Estimated by a model fitted to DFT

With ML-estimated r2SCAN, we obtain for Zn_i in charge state 0 in tetragonal ZrO2 a migration barrier of 0.91 eV.
Calculations on interstitial Be next to interstitial O in 3C-SiC with estimated HSE06 (remark: shallow levels aren't counted) yield a thermodynamic charge transition level (+2/0) from the valence band of 2.13 eV.
Calculations on a nearest-neighbor pair of a beryllium interstitial and a Ti_Hf substitution in monoclinic HfO2 with ML-estimated HSE06 yield a complex binding energy with E_F at the conduction band's bottom of 0.05 eV.
With ML-HSE06, we obtain for Ag substituting for Si next to a F atom at an interstitial site in diamond cubic Si [Fd-3m] a neutral binding energy of 1.47 eV.
With estimated HSE06, we obtain for Ti on Mo's site next to Ti on Mo's site in 2H-MoS2 [P63/mmc] a binding energy of the -1 complex of 0.29 eV.
With ML-predicted HSE06, we obtain for the B_Cu-Ni_i pair in cuprite (Cu2O) (remark: shallow levels aren't counted) a +1/0 charge-state transition energy above the VBM of 1.27 eV.
With estimated HSE06, we obtain for a complex of chlorine on the oxygen site and a scandium atom occupying an aluminum site in α-Al2O3 a pair binding energy (Cl_O(+1) + Sc_Al(+1) → Cl_O–Sc_Al(+2)) of 0.3 eV.
With ML-predicted HSE06, we obtain for Ag on Zn's site next to Se on O's site in wurtzite ZnO a binding energy of the complex formed via Ag_Zn(+1) + Se_O(+2) → Ag_Zn–Se_O(+3) of 1.29 eV.
With surrogate HSE06, we obtain for In at a site normally held by Sn and the La_Sn substitutional defect on neighbouring sites in tetragonal rutile SnO2 (remark: shallow levels aren't counted) a E(0/-1) − E_VBM of 0.91 eV.
With ML-predicted HSE06, we obtain for the C_Al substitutional defect and a single Ga atom replacing Al side by side in w-AlN (remark: shallow levels aren't counted) a transition level above valence band (-1/-3) of 5 eV.
Calculations on the In_Ge substitutional defect with Mg substituting for Ge as its nearest neighbour in diamond-cubic Ge [Fd-3m] with ML-estimated HSE06 (remark: shallow levels aren't counted) yield a transition level above valence band (0/-1) of 0.02 eV.